Machine-learning estimates, not calculations

| Crystal | Symmetry | Case | Theory | Remark | Result |
|---|---|---|---|---|---|
| zinc-blende InP | - | Mo_In-C_i pair | estimated HSE06 | - | binding energy (positive if they attract) (Fermi level at the valence band's top) -0.48 eV |
| ZnTe | F-43m | complex of a Cl_Te substitution and an extra, interstitial Mn atom | ML-predicted HSE06 | - | binding energy with the Fermi level at the valence band's top -0.23 eV |
| C | Fd-3m | fluorine migration by the vacancy mechanism, diamond-cubic, on C's site, paired with a vacancy of C, charge -1 | ML-estimated r2SCAN | - | migration barrier 5.29 eV |
| diamond-cubic Ge | - | S on Ge's site next to interstitial Li | estimated HSE06 | shallow levels aren't counted | +1/-1 level relative to the VBM 0.73 eV |
| zinc-blende GaSb | F-43m | Ga_Sb-Mn_i pair | surrogate HSE06 | - | charge-conserving binding energy for Ga_Sb(-2) + Mn_i(+1) → Ga_Sb–Mn_i(-1) 1.04 eV |
| SiO2 | P3221 | +3 state of diffusing Ga interstitials, α-quartz | ML-estimated r2SCAN | - | rate-limiting migration barrier 0.18 eV |
| wurtzite BeO | - | C_i-F_i complex | ML-HSE06 | - | complex binding energy for total charge +3 3.13 eV |
| 2H-WSe2 | P63/mmc | vacancy on the tungsten site beside an arsenic atom occupying a selenium site | ML-predicted HSE06 | - | charge-neutral pair binding energy 0.83 eV |